* a-Ag31Sb37Se32 (at.%): ML-r2SCAN+rVV10 (remark: a learned potential made the glass) formation energy -0.03 eV/atom
* Sn9U8Sr4Ge27 (P-62m): ML-r²SCAN shear modulus 38.3 GPa
* Pa2BaNa2O7 (I4/mmm), (001) slab: ML-r²SCAN surface energy 0.62 J/m2
* Sn3InLi5 (P3m1), (01-12) slab: ML-r²SCAN surface energy 0.53 J/m2